ML estimates for known or invented materials (not first-principles results).

amorphous TiWZrB alloy (atomic ratio Ti:W:Zr:B = 51:18:17:14) / ML-r2SCAN meta-GGA (remark: a learned potential made the glass) / formation energy 0.0 eV/atom
monoclinic Zn12As7Te2 (space group C2/m), (511) face / ML-r2SCAN meta-GGA / work function 5.2 eV
NiS2 (space group P-3m1), neutral S vacancy, S-rich / ML-r2SCAN meta-GGA / formation energy 1.2 eV
rhombohedral CaIr3Si7 (space group R-3c) / ML-r2SCAN meta-GGA / plasma frequency 2.5 eV
tetragonal KNb4AgS8 (space group I-4m2) / ML-r2SCAN meta-GGA / predicted band gap 0.0 eV
tetragonal Mg3BN3 (space group P4/mmm), erbium-on-magnesium substitution, in the growth environment that most promotes this defect / ML-r²SCAN with HSE06 band edges (remark: further charges may be stable) / formation energy with Fermi level in mid gap 0.2 eV
amorphous CoMnB alloy (atomic ratio Co:Mn:B = 65:13:22) / ML-r2SCAN meta-GGA (remark: a learned potential made the glass) / formation energy 0.0 eV/atom
triclinic Ca2ScWO6 (space group P1) / ML-r²SCAN+U and HSE06 / static dielectric constant 23
orthorhombic Pd3CuO (space group Cmcm) / ML-r2SCAN meta-GGA / phonon-limited resistivity at 300 K 30 μΩ cm
orthorhombic CeTh2O6 (space group Immm), at a temperature of 300 K / ML-r2SCAN meta-GGA / isotopically pure lattice thermal conductivity 9 W/(m K)
Sn2Se (space group P63/mmc), (10-10) surface / ML-r²SCAN+rVV10 / work function 4.2 eV
amorphous Ge53Se34Te13 / ML-r²SCAN+rVV10 (remark: a learned potential made the glass) / formation energy 0.0 eV/atom
orthorhombic Y2CrVO8 (space group F222) / ML-r²SCAN+U (remark: without LO-TO splitting) / highest zone-center phonon frequency 917 cm-1
rhombohedral Al14Te15Au5 (space group R32) / ML-r²SCAN+rVV10 / formation energy -0.4 eV/atom
a-Si–Al–Y–O–N (22.8 at.% Si, 12.6 at.% Al, 5.3 at.% Y, 32.6 at.% O and 26.7 at.% N) / ML-r²SCAN+rVV10 (remark: a learned potential made the glass) / density 3.3 g/cm³
monoclinic Rb3Zr2Ag3Te2I5Br5 (space group P21/c) / ML-HSE06 hybrid DFT / predicted band gap 2.2 eV
a-Hf–B–O–N (28.5 at.% Hf, 6.7 at.% B, 60.3 at.% O and 4.5 at.% N) / ML-r2SCAN meta-GGA (remark: a learned potential made the glass) / static dielectric constant 17
rhombohedral KTa2Nb3O13 (space group R-3c) / ML-r²SCAN, quasi-harmonic to first order / mean linear thermal expansion at 300 K by r2SCAN 3 10⁻⁶/K
a-Zr–Ge–O (29 at.% Zr, 4.3 at.% Ge and 66.7 at.% O) / ML-r²SCAN+rVV10 (remark: a learned potential made the glass) / Young's modulus 132 GPa
C4H8F4MoN2O4Zn (space group P3121) / ML-r²SCAN+rVV10 / mean electron effective mass 20 m_e
NaZn(CO3)(OH) (space group Pmn21), Na on Zn's site, in the growth that favours it most / ML-r²SCAN with HSE06 band edges (remark: further charges may be stable) / formation energy with Fermi level in mid gap 0.5 eV
cubic GdFe4P12 (space group Im-3) / ML-r²SCAN, quasi-harmonic to first order / mean linear thermal expansion at 300 K by r2SCAN 7 10⁻⁶/K
orthorhombic Ga2GeO4H2 (space group Pnma) / ML-r2SCAN meta-GGA / hole mass 2.7 m_e
rhombohedral K4Zn7Ga17Sn3As9P18 (space group R3m) / ML-r²SCAN+rVV10 / hole mass 0.5 m_e
Ge2Sb2Te5 (0001) covered by In (101) / ML-r²SCAN+rVV10 with HSE06 band edges (remark: this method failed a lab check) / electron barrier -0.1 eV
monoclinic Y3Lu13O24 (space group C2) / ML-r2SCAN meta-GGA / hole mass 5 m_e
Bi0.5La0.5LuO3/Pb0.5Ba0.5HfO3 heterojunction (substrate: Ba0.5Pb0.5Hf0.25Sn0.75O3(001)) / an ML model of a dielectric-dependent hybrid + SOC (remark: this method failed a lab check) / hole barrier from the first layer into the second 0.5 eV
trigonal W3MoTe2Se6 (space group P3m1), (10-10) face / ML-r²SCAN+rVV10 / surface energy 1.3 J/m2
a-Hf–Zr–Sc–Si–O (18 at.% Hf, 9.8 at.% Zr, 3.7 at.% Sc, 2.4 at.% Si and 66 at.% O) / ML-r²SCAN+rVV10 (remark: a learned potential made the glass) / density 7.3 g/cm³
monoclinic SnTe4As4PbSe4 (space group Cm) / ML-r²SCAN+rVV10 / shear modulus 18 GPa
rhombohedral Ca2EuIrO6 (space group R-3), neutral oxygen vacancy defect, O-rich conditions / ML-r2SCAN meta-GGA / formation energy 3.3 eV
cubic YbPdV2 (space group P213) / ML-r2SCAN meta-GGA / phonon-limited resistivity at 300 K 91 μΩ cm